All values below are estimates from a machine-learned model of what the named method would give, not calculations or measurements. Some random noise has been added.

According to ML-estimated r²SCAN, the interface segregation energy (lowest-energy interface site minus semiconductor bulk site) for one gallium atom in place of a host Si atom at the TaN (rock salt)/Si (111) interface (remark: an idealized interface) equals about -1.1 eV.
The predicted dopant segregation energy (best interface site relative to the semiconductor interior, negative if the interface is preferred) for substitutional carbon on the Si site at the boundary between Si (111) and a film of Lu3Si5 (remark: an idealized interface), using ML-estimated r²SCAN, is about 0.6 eV.
This section concerns the Ta_i defect at the Gd3Si5 (AlB2 type with ordered vacancies)/Si (110) interface (remark: an idealized interface), whose interfacial segregation energy in ML-estimated r²SCAN is -2.97 eV.
For Y3Si5 on Ge (100) with phosphorus occupying one Ge site at the interface (remark: an idealized interface), the ML-estimated r²SCAN interfacial segregation energy is -1.9 eV.
For reference, the ML-estimated r²SCAN interface segregation energy for one sodium atom in an interstitial position at the interface that Si (100) forms with Zn (hcp) (remark: an idealized interface) is -2.5 eV.
ML-estimated r²SCAN | the Ca5Ge3 (relaxed from COD 1525750)/SiGe (100) heterointerface hosting the ruthenium interstitial (remark: an idealized interface) | segregation energy per dopant atom | -1.1 eV
For reference, the ML-estimated r²SCAN segregation energy for magnesium at a site normally held by Si in the interfacial region of Ni2Si (Co2Si type)/SiGe (110) (remark: an idealized interface) is -1.9 eV.
For selenium on a host lattice site sitting between the VSi2 film and the Ge (100) surface (remark: an idealized interface), ML-estimated r²SCAN gives the dopant segregation energy (positive if the dopant prefers the semiconductor interior to every interface site) as -2.2 eV.
With exchange and correlation described by ML-estimated r²SCAN, the interfacial segregation energy for an interstitial sodium atom at the Si (111) face beneath a layer of Cr (bcc) (remark: an idealized interface) is about -0.8 eV.
For a substitutional gallium atom at the NbSi2 (CrSi2 type)/SiGe (100) interface (remark: an idealized interface), ML-estimated r²SCAN gives the interfacial segregation energy (energy at the preferred interface site, taking the semiconductor interior as zero) as -0.9 eV.
Using ML-estimated r²SCAN, we find that the segregation energy per atom (most stable interface position minus a position inside the semiconductor) for one lithium atom in an interstitial position placed at the GdSi-on-Si (110) interface (remark: an idealized interface) is -0.1 eV.
